Calculated results with some random noise added

- m-HfO2, Al_Hf–La_Hf pair: approximate HSE06 (remark: the host may rearrange around Al_Hf–La_Hf(+1); a lower state of Al_Hf–La_Hf(+1) may be missing; the host may rearrange around Al_Hf–La_Hf(0)) (+/0) defect level above the top of the valence band 0.2 eV